Estimated by a model fitted to DFT

| formula | method | remark | work of separation [J/m²] |
|---|---|---|---|
| Fm-3m ZrN(100) on P63/mmc WS2(0001) | ML-r2SCAN+rVV10 | this method failed a lab check: work of separation | 0.95 |
| cubic PrH$_2$(110)/L12 ThRh$_3$(111) junction | ML-r2SCAN+rVV10 | - | 2.45 |
| Pm-3m ScRh3(110) on C2/m Y2Si2O7(110) | ML-r2SCAN+rVV10 | this method failed a lab check: work of separation | 1.31 |
| MAX-phase V$_2$GaC(10-10)/TiO$_2$(110) [P4$_2$/mnm] junction | ML-r2SCAN+rVV10 | this method failed a lab check: work of separation | 1.45 |
| cubic LuPd(111)/trigonal TiTe$_2$(0001) junction | ML-r2SCAN+rVV10 | - | 1.57 |
| cubic HfRu(100)/tetragonal AlGaAs$_2$(112) [zincblende (110)] junction | ML-r2SCAN+rVV10 | this method failed a lab check: work of separation | 3.31 |
| monoclinic BaBiO$_3$(10-1)/zinc-blende BN(110) junction | ML-r2SCAN+rVV10 | - | 1.94 |
| trigonal Se(10-10)/orthorhombic perovskite BaTiO$_3$(010) junction | ML-r2SCAN+rVV10 | - | 0.34 |